Estimated by a model fitted to DFT

α-quartz SiO2, Be_i interstitial beside a V_O vacancy; ML-predicted HSE06; binding energy of the neutral pair 0.42 eV
wurtzite GaN, complex of Nb substituting for Ga and a Fe atom at an interstitial site; surrogate HSE06; binding energy (positive if they attract) (Nb_Ga(+1) + Fe_i(0) → Nb_Ga–Fe_i(+1)) 0.68 eV
Hf0.5Zr0.5O2 in hafnia's polar orthorhombic form, with Hf and Zr in alternate (001) planes, nitrogen in place of one oxygen atom beside substitutional germanium on the zirconium sublattice; surrogate HSE06; pair binding energy at total charge -1 0.51 eV
BN (F-43m), complex of Li at a B site and a Mn_i interstitial; ML-estimated HSE06; energy gain upon Li_B(-2) + Mn_i(+1) → Li_B–Mn_i(-1) 2.72 eV
fluorite CaF2, Si_Ca-Cu_i pair; ML-HSE06; binding energy (attraction positive) for Si_Ca(-1) + Cu_i(-1) → Si_Ca–Cu_i(-2) 2.12 eV
monoclinic HfO2, Be_Hf substitution paired with a vacant O site; ML-estimated HSE06; binding energy of the neutral pair 7.14 eV
tetragonal GeO2, one Na atom in place of a host Ge atom as a nearest neighbour of the Co_i defect; surrogate HSE06; fixed-charge binding energy for Na_Ge(0) + Co_i(+2) → Na_Ge–Co_i(+2) 2.14 eV
m-ZrO2, scandium at a zirconium site paired with tin in place of one zirconium atom; ML-estimated HSE06; binding energy (positive if they attract) (Fermi level at the host's own trapped hole's level) 0.03 eV
wurtzite ZnO, substitutional Ga on the Zn site adjacent to a single Li interstitial; estimated HSE06; binding energy (positive if they attract) (Ga_Zn(+1) + Li_i(+1) → Ga_Zn–Li_i(+2)) -0.56 eV
A-type La2O3, C on La's site next to interstitial Li; ML-predicted HSE06; charge-conserving binding energy for C_La(-5) + Li_i(0) → C_La–Li_i(-5) 1.82 eV
zinc-blende GaAs (F-43m), interstitial F next to interstitial vanadium (V, which isn't a vacancy); estimated HSE06 hybrid DFT; pairing energy (EF at the CBM, positive means attraction) 0.52 eV
alpha-Al2O3, Lu_Al substitutional defect in the first coordination shell of Se at a site normally held by O; ML-HSE06; neutral complex dissociation energy 0.1 eV
β-Ga2O3, Re_Ga-Sn_Ga complex; estimated HSE06; binding energy with the Fermi level at the conduction band's bottom -0.01 eV
tetragonal SrTiO3, Al on Ti's site next to Ta on Sr's site; ML-predicted HSE06; binding energy for all-neutral constituents 3.08 eV
diamond cubic Si (Fd-3m), Zn-on-Si substitution paired with an extra N atom between lattice sites at nearest-neighbour distance; estimated HSE06; charge-neutral pair binding energy 1.73 eV
zircon-type HfSiO4, La-on-Hf substitution directly beside the Mg-on-Si substitution; ML-estimated HSE06; binding energy for La_Hf(0) + Mg_Si(+1) → La_Hf–Mg_Si(+1) 0.73 eV
B3 AlAs, Br at an As site next to Li replacing an Al atom; ML-predicted HSE06; energy gain upon Br_As(+2) + Li_Al(-1) → Br_As–Li_Al(+1) 1.57 eV
anatase TiO2, empty O lattice site as a nearest neighbour of one Sr atom in place of a host Ti atom; surrogate HSE06; binding energy at E_F = the conduction band's bottom 0.69 eV
4H-SiC, P on Si's site next to interstitial Be; surrogate HSE06; reaction energy gain for P_Si(+1) + Be_i(0) → P_Si–Be_i(+1) 0.29 eV
cuprite Cu2O, V_O-F_i complex; estimated HSE06; fixed-charge binding energy for v_O(0) + F_i(0) → v_O–F_i(0) 0.94 eV
zinc-blende ZnSe, 1NN complex of one Li atom in place of a host Zn atom with a single Ga atom replacing Zn; surrogate HSE06; binding energy (positive if they attract) (between neutral defects) 2.86 eV
rock-salt MgO, complex of a cobalt atom at an interstitial site and an extra, interstitial fluorine atom; ML-predicted HSE06; complex binding energy, Co_i(-1) + F_i(-1) → Co_i–F_i(-2) 0.1 eV
ceria (CeO2) (Fm-3m), single As atom replacing O as a nearest neighbour of C at a site normally held by O; estimated HSE06; pair binding energy (As_O(+2) + C_O(+6) → As_O–C_O(+8)) -0.58 eV
zinc-blende InP, Ga_P-Ti_In complex; ML-estimated HSE06; equilibrium binding energy at the conduction band's bottom 0.72 eV
wurtzite AlN, Ga on Al's site next to Mn on Al's site; estimated HSE06; pair binding energy for a Fermi level at mid-gap -0.04 eV
zircon, ZrSiO4, nearest-neighbour pair of Mo occupying one Si site and Se substituting for O; surrogate HSE06; binding energy associated with Mo_Si(+2) + Se_O(+2) → Mo_Si–Se_O(+4) -0.83 eV
ZnTe (F-43m), Li_Zn substitutional defect immediately neighbouring the Te vacancy; ML-predicted HSE06; neutral binding energy 1.22 eV